Estimated by a model fitted to DFT

We ran ML-predicted HSE06 on In on the Ga site next to a missing Ga atom in InGaZnO4 (space group P2/m) (an ordered alloy) and found that its binding energy associated with In_Ga(0) + v_Ga(0) → In_Ga–v_Ga(0) is 0.27 eV.
When one Ag atom in place of a host Si atom with Mn at an interstitial site as its nearest neighbour in silicon is calculated with surrogate HSE06, the binding energy (positive if they attract) (between neutral defects) is 2.03 eV.
We ran ML-predicted r2SCAN on the +2 state of the interstitial Cr atom in polar orthorhombic HfO2 and found that its long-range migration barrier is 2.65 eV.
We ran surrogate r2SCAN on N on the F site paired with a F vacancy in the -1 charge state in CaF2 (fluorite-type) and found that its migration enthalpy is 1.51 eV.
When interstitial Ge [0] in cuprite Cu2O is calculated with ML-predicted HSE06, the migration enthalpy is 0.54 eV.
We ran ML-r2SCAN on Sn interstitial in charge state +4 in garnet Y3Al5O12 and found that its migration barrier is 1.65 eV.
When the As_C-Sc_C pair in C (space group Fd-3m) is calculated with ML-HSE06 (remark: shallow levels aren't counted), the ε(+2/+1) referenced to the valence band edge is 0.87 eV.
When a nearest-neighbor pair of a Fe_i interstitial and substitutional Cl on the O sublattice in rutile SnO2 is calculated with surrogate HSE06, the binding energy evaluated at mid-gap is -0.74 eV.
We ran surrogate r2SCAN on B migration by the interstitial mechanism in Ir (space group Fm-3m) (fcc) and found that its migration energy is 1.4 eV.
We ran surrogate HSE06 on the nearest-neighbour configuration of Mg occupying one Si site and In occupying one C site in 4H-SiC and found that its binding energy (positive if they attract) (between neutral defects) is 2.74 eV.
We ran ML-predicted HSE06 on the nearest-neighbour pair of the W_In substitutional defect and Se substituting for P in zinc-blende InP and found that its E_B (neutral) is 0.43 eV.
When the Al_Si-Zn_Si complex in α-quartz SiO2 is calculated with ML-predicted HSE06, the pair binding energy (Al_Si(0) + Zn_Si(+1) → Al_Si–Zn_Si(+1)) is 1.14 eV.
We ran estimated HSE06 on cadmium substituting for indium next to substitutional magnesium on the gallium sublattice in CuAu-I ordered InGaAs2 (space group P-4m2) (an ordered alloy) (remark: shallow levels aren't counted) and found that its 0/-1 level, VBM-referenced is 0.05 eV.
We ran surrogate HSE06 on the Re_Ti-Zr_Ti pair in rutile (TiO2) and found that its binding energy (positive if they attract) (Re_Ti(+1) + Zr_Ti(0) → Re_Ti–Zr_Ti(+1)) is 0.05 eV.
We ran ML-HSE06 on an extra, interstitial C atom next to a Cu interstitial in bulk 2H-MoS2 and found that its binding energy (attraction positive) for C_i(0) + Cu_i(0) → C_i–Cu_i(0) is 1.23 eV.
When substitutional N on the As sublattice diffusing with a As vacancy with charge +1 in AlAs (zinc-blende) is calculated with ML-r2SCAN, the activation energy for migration is 2.59 eV.
We ran ML-HSE06 on Pd interstitial with charge 0 in LaAlO3 (rhombohedral) and found that its migration enthalpy is 1.2 eV.
We ran ML-predicted HSE06 on the Al_Sn-K_Sn pair in romarchite (SnO) and found that its binding energy (positive if they attract) (between neutral defects) is 0.8 eV.
We ran surrogate HSE06 on Mo on the Al sublattice directly beside Ca at a site normally held by Al in wurtzite AlN and found that its binding energy of the pair in charge state -2 is -0.27 eV.
We ran ML-estimated HSE06 on B on the Si sublattice and a single C atom replacing Zr on neighbouring sites in zircon (ZrSiO4) (remark: shallow levels aren't counted) and found that its -1/-3 charge-state transition energy above the VBM is 4.99 eV.
When Hf substituting for Ce with substitutional Te on the O site as its nearest neighbour in ceria (CeO2) (space group Fm-3m) is calculated with ML-HSE06, the energy gain upon Hf_Ce(0) + Te_O(0) → Hf_Ce–Te_O(0) is 0.85 eV.
We ran ML-HSE06 on In on B's site next to Mn on B's site in cubic BN (remark: shallow levels aren't counted) and found that its energy of the +1/0 transition below the conduction band bottom is 3.88 eV.
When W substituting for Zr beside F substituting for O in monoclinic ZrO2 is calculated with ML-predicted HSE06, the association energy for F_O(+1) + W_Zr(-1) → F_O–W_Zr(0) is 0.3 eV.
When the O interstitial as a nearest neighbour of an extra Mn atom between lattice sites in hexagonal La2O3 (space group P-3m1) is calculated with ML-estimated HSE06, the binding energy of the pair in charge state +4 is 0.24 eV.